Mo2SeS3 (P3m1, #156), Nb on the Mo site (NbMo) by ML-r²SCAN+rVV10 with HSE06 band edges (remark: further charges may be stable) → acceptor ionization energy (0/-1) 0.07 eV
tetragonal terbium phosphate, Ca on the Tb site (CaTb) by ML-r²SCAN with HSE06 band edges (remark: further charges may be stable; 4f levels left out) → acceptor ionization energy (0/-1) 1.13 eV
Ge3Si13 (P1, #1), In on the Ge site (InGe) by ML-r²SCAN with HSE06 band edges (remark: further charges may be stable) → acceptor ionization energy (0/-1) 0.04 eV
Sr2VN3 (Cmce), interstitial H by ML-DD-RSH-CAM (remark: further charges may be stable) → acceptor ionization energy (0/-1) 2.63 eV
Mg3AlAuI6Cl4 (P-1), Au vacancy by ML-r²SCAN with HSE06 band edges (remark: further charges may be stable) → acceptor ionization energy (0/-1) 0.98 eV
SrCuScSe2S (Cmcm), Pd on Sr's site by ML-HSE06 (remark: further charges may be stable) → acceptor ionization energy (0/-1) 0.52 eV
Mg2P2Se6 (R-3, #148), Te on the Se site (TeSe) by ML-r²SCAN+rVV10 with HSE06 band edges (remark: further charges may be stable) → acceptor ionization energy (0/-1) 2.73 eV
La4MnO8 (C2/m), Ta on La's site by ML-r²SCAN with HSE06 band edges (remark: further charges may be stable) → acceptor ionization energy (0/-1) 2.96 eV
Ba3MgNb2O9 (P-3m1), N on O's site by ML-r²SCAN with HSE06 band edges (remark: further charges may be stable) → acceptor ionization energy (0/-1) 1.72 eV
ZnHfO3 (I4/mcm, #140), Li on the Zn site (LiZn) by ML-r²SCAN with HSE06 band edges (remark: further charges may be stable) → acceptor ionization energy (0/-1) 0.74 eV
BaSr2As2 (P-3m1, #164), interstitial As (As_{i}) by ML-r²SCAN+rVV10 with HSE06 band edges (remark: further charges may be stable) → acceptor ionization energy (0/-1) 1.10 eV
Ag2Bi2Se3S (C2), Ag vacancy by ML-r²SCAN with HSE06 band edges (remark: further charges may be stable) → acceptor ionization energy (0/-1) 0.00 eV